- Dy₃Os [Pnma, No. 62]: ML-r²SCAN, quasi-harmonic to first order average linear CTE at room temperature (r2SCAN) 9.2 ×10⁻⁶ K⁻¹
- ZrCo₄As₂ [P4₂/mnm, No. 136]: ML-r2SCAN average linear thermal expansion coefficient at room temperature 12.0 ×10⁻⁶ K⁻¹
- Pb₂Y₂S₇ [Fd3̄m, No. 227]: ML-r²SCAN, quasi-harmonic to first order average linear CTE at room temperature (r2SCAN) 12.3 ×10⁻⁶ K⁻¹
- RuGe2 [P6222]: ML-r2SCAN average linear thermal expansion coefficient at room temperature 9.8 ×10⁻⁶ K⁻¹
- YCuSn [F4̄3m, No. 216]: ML-r2SCAN average linear thermal expansion coefficient at room temperature 11.8 ×10⁻⁶ K⁻¹
- Nb2Ag7P2S6O31 [P-1]: ML-r²SCAN, quasi-harmonic to first order average linear CTE at room temperature (r2SCAN) 12.0 ×10⁻⁶ K⁻¹
- Sc₂PS [R3̄m, No. 166]: ML-r²SCAN, quasi-harmonic to first order average linear CTE at room temperature (r2SCAN) 10.6 ×10⁻⁶ K⁻¹
- MgTaO₂ [Pmma, No. 51]: ML-r²SCAN, quasi-harmonic to first order average linear CTE at room temperature (r2SCAN) 7.6 ×10⁻⁶ K⁻¹
- Ta₄Cu₃S₄C₂ [P3̄m1, No. 164]: ML-r²SCAN, quasi-harmonic to first order average linear CTE at room temperature (r2SCAN) 10.6 ×10⁻⁶ K⁻¹
- MgFe₂O₄ [R3̄, No. 148]: ML-r²SCAN, quasi-harmonic to first order average linear CTE at room temperature (r2SCAN) 1.6 ×10⁻⁶ K⁻¹
- Ni₃Ir₈W [Cmmm, No. 65]: ML-r²SCAN, quasi-harmonic to first order average linear CTE at room temperature (r2SCAN) 7.4 ×10⁻⁶ K⁻¹
- ScGa₈P₃N₁₄ [P1̄, No. 2]: ML-r2SCAN average linear thermal expansion coefficient at room temperature 3.4 ×10⁻⁶ K⁻¹